Properties predicted by machine learning for possibly hypothetical materials

Zr-La-Ti-Hf-O glass (cation ratio Zr:La:Ti:Hf = 42:21:20:17) by ML-r2SCAN+rVV10 (remark: a learned potential made the glass) → Young's modulus 121 GPa
cobalt-hafnium-silicon-boron glass (49 at.% Co, 31 at.% Hf, 4 at.% Si and 16 at.% B) by ML-r2SCAN meta-GGA (remark: a learned potential made the glass; the modulus is about 15% above a fully relaxed glass's) → Young's modulus 152 GPa
In-Ge-Sn-O glass (cation ratio In:Ge:Sn = 72:15:13) by ML-r2SCAN+rVV10 (remark: a learned potential made the glass) → Young's modulus 106 GPa
Ti-Si-Na-Zr-O glass (cation ratio Ti:Si:Na:Zr = 48:25:16:11) by ML-r2SCAN+rVV10 (remark: a learned potential made the glass) → Young's modulus 86 GPa
K29.5B23.2O42.5N4.7 glass by ML-r2SCAN+rVV10 (remark: a learned potential made the glass) → Young's modulus 28.3 GPa
amorphous Te20Sn3Se77 by ML-r2SCAN+rVV10 (remark: a learned potential made the glass) → Young's modulus 14.2 GPa
amorphous Sb17Se39Te44 by ML-r2SCAN+rVV10 (remark: a learned potential made the glass) → Young's modulus 18.9 GPa
cobalt-nickel-zirconium glass (88 at.% Co, 7 at.% Ni and 5 at.% Zr) by ML-r2SCAN meta-GGA (remark: a learned potential made the glass; the modulus is about 15% above a fully relaxed glass's) → Young's modulus 153 GPa
Ga-Zn-W-O glass (cation ratio Ga:Zn:W = 43:37:20) by ML-r2SCAN+rVV10 (remark: a learned potential made the glass) → Young's modulus 71 GPa
tantalum-carbon-hydrogen glass (18 at.% Ta, 64 at.% C and 18 at.% H, 2.180 g/cc) by ML-r2SCAN+rVV10 (remark: a learned potential made the glass) → Young's modulus 200 GPa
iron-cobalt-boron-phosphorus glass (38 at.% Fe, 28 at.% Co, 26 at.% B and 8 at.% P) by ML-r2SCAN meta-GGA (remark: a learned potential made the glass; the modulus is about 15% above a fully relaxed glass's) → Young's modulus 191 GPa
Si14Al12.7Zr9Mg5.3O36N23 glass by ML-r2SCAN+rVV10 (remark: a learned potential made the glass) → Young's modulus 149 GPa
amorphous Si46H29C25 at 2.136 g/cm³ by ML-r2SCAN+rVV10 (remark: a learned potential made the glass) → Young's modulus 107 GPa
In-Si-Bi-O glass (cation ratio In:Si:Bi = 68:18:14) by ML-r2SCAN+rVV10 (remark: a learned potential made the glass) → Young's modulus 87 GPa
Bi-Si-O glass (cation ratio Bi:Si = 75:25) by ML-r2SCAN+rVV10 (remark: a learned potential made the glass) → Young's modulus 50.0 GPa
amorphous Si93Ta4Ni3 oxynitride with 74% N by ML-r2SCAN+rVV10 (remark: a learned potential made the glass) → Young's modulus 208 GPa